At the ML-DFT (r2SCAN) level, amorphous Ba68Ag32 oxynitride with 37% N (remark: a learned potential made the glass) shows a dielectric constant κ (static) of 19.5.
According to ML-DFT (r2SCAN), amorphous C42Ba30N28 at 3.254 g/cm³ (remark: a learned potential made the glass) has a dielectric constant κ (static) of 13.7.
At the ML-DFT (r2SCAN) level, amorphous Ta56Y44 oxide (remark: a learned potential made the glass) shows a dielectric constant κ (static) of 19.2.
According to ML-DFT (r2SCAN), a-Al<sub>0.43</sub>Zr<sub>0.38</sub>Si<sub>0.19</sub>O<sub>0.456</sub>N<sub>0.886</sub> (remark: a learned potential made the glass) has a dielectric constant κ (static) of 16.9.
At the ML-DFT (r2SCAN) level, amorphous Zr58Hf42 oxide (remark: a learned potential made the glass) shows a dielectric constant κ (static) of 22.1.
At the ML-DFT (r2SCAN) level, a-Nb<sub>49</sub>As<sub>21</sub>Se<sub>30</sub> (remark: a learned potential made the glass) shows a dielectric constant κ (static) of 18.6.
According to ML-DFT (r2SCAN), amorphous Ge13Sb9S58Te20 (remark: a learned potential made the glass) has a dielectric constant κ (static) of 12.6.
According to ML-DFT (r2SCAN), a-Ge<sub>32</sub>Si<sub>16</sub>Se<sub>52</sub> (remark: a learned potential made the glass) has a dielectric constant κ (static) of 13.5.
At the ML-DFT (r2SCAN) level, amorphous Sb74Al26 oxide (remark: a learned potential made the glass) shows a dielectric constant κ (static) of 12.9.
According to ML-DFT (r2SCAN), amorphous 81SrO-19HfO<sub>2</sub> (mol%) (remark: a learned potential made the glass) has a dielectric constant κ (static) of 14.3.
According to ML-DFT (r2SCAN), a-Sn<sub>0.39</sub>Al<sub>0.32</sub>Y<sub>0.2</sub>La<sub>0.09</sub>O<sub>1.15</sub>N<sub>0.363</sub> (remark: a learned potential made the glass) has a dielectric constant κ (static) of 17.1.
According to ML-DFT (r2SCAN), amorphous 49.3Y<sub>2</sub>O<sub>3</sub>-50.7MgO (mol%) (remark: a learned potential made the glass) has a dielectric constant κ (static) of 16.4.